Estimates from a network trained on simulations for possibly hypothetical materials:

1. KYS2(0001)/polar orthorhombic ZrO2(110) heterointerface: ML-r2SCAN+rVV10 with HSE06 band edges valence band offset (KYS2 relative to ZrO2) 2.68 eV
2. CaSe(100)/Ar(100) heterointerface: ML-r2SCAN+rVV10 with HSE06 band edges valence band offset (CaSe relative to Ar) 6.16 eV